ML-r2SCAN predicts that Sr3MgCo8 in R3m has a ΔH_f of 0.3 eV per atom.

ML-r2SCAN+rVV10 predicts that bilayer Ta2S (remark: this method failed a lab check) has a work of separation W_sep of 0.62 J m-2.

ML-r2SCAN predicts that Bi3Mn on amorphous HfO2 (remark: a learned potential made the glass; this method failed a lab check) has an effective workfunction Φ_eff of 4.4 eV.

ML-r2SCAN+rVV10 gives Ba2SrGe2P2Se in Ima2 a rigidity modulus of 23 GPa.

ML-r2SCAN and r2SCAN+rVV10 predicts that Ra3Sb2 in Pnma has an ε_∞ of 9.

ML-r2SCAN gives Y2TiPt9 in P4/mmm a plasma frequency ω_p of 3.8 eV.

ML-r2SCAN gives the (100) face of Co3Cu5 in P4/nmm a work function Φ of 4.5 eV.

ML-r2SCAN predicts that a MnTa electrode on amorphous hafnium oxide (remark: a learned potential made the glass; this method failed a lab check) has an effective workfunction Φ_eff of 3.8 eV.

ML-r2SCAN gives the (130) face of YPt2 in Cmcm a specific surface energy of 1.4 J m-2.

ML-r2SCAN gives SrAu2As4 in Fddd a rigidity modulus of 12 GPa.

ML-r2SCANh gives double perovskite Ca2GaTaO6 (remark: without LO-TO splitting) a highest phonon wavenumber at q = 0 (without LO–TO splitting) of 834 cm^-1.

ML-r2SCAN+rVV10 predicts that melt-quenched amorphous Ag5Ge20Te75 (remark: a learned potential made the glass) has a mass density ρ_m of 5.7 g/cm^3.